Machine-learning estimates, not calculations

formula	symmetry	system	theory	remark	(2−/3−) CTL above the VBM [eV]
monoclinic HfO2	P21/c	Ca on Hf's site next to interstitial C	ML-estimated hybrid DFT (HSE06)	shallow levels aren't counted	4.19